Calculated results with some random noise added

With approximate HSE06, we obtain for a nitrogen–nitrogen defect pair (NO–NO) in baddeleyite-type hafnium oxide a binding energy (N_O^{+1} + N_O^{+2} -> (N_O-N_O)^{+3}, energy released on pairing) of 3.68 eV.